Estimates from a network trained on simulations for real and hypothetical materials (not simulated directly):

We ran ML-DFT-r2SCAN on B3CIr (space group Cmcm) and found that its compressional wave velocity is 7.2 km s⁻¹.
When Tl2SrNi(NO2)6 (space group Fm-3) is calculated with ML-r2SCAN+U, the energy of zero-point lattice vibrations is 86 meV atom⁻¹.
We ran ML-DFT-r2SCAN on ISF (space group P4/nmm) and found that its predicted lowest direct bandgap is 1.3 eV.
When O6PoRb2Te (space group Fm-3m) is calculated with ML-DFT-HSE06, the predicted smallest direct gap including spin–orbit coupling (SOC) is 3.0 eV.
When NiO6Ra4 (space group R-3c) is calculated with ML-DFT-HSE06, the birefringence is 0.03.
When B4FeMn2 (space group Pmmm) is calculated with ML-DFT-r2SCAN, the T_lum (film thickness 10 nm) is 24 %.
We ran ML-DFT-r2SCAN on In17Al6O33(GaO3) (space group P1) and found that its volume is 12 Å3/atom.
When CaIn3Au2 (space group Pmc21) is calculated with ML-DFT-r2SCAN, the T_lum (film thickness 10 nm) is 19 %.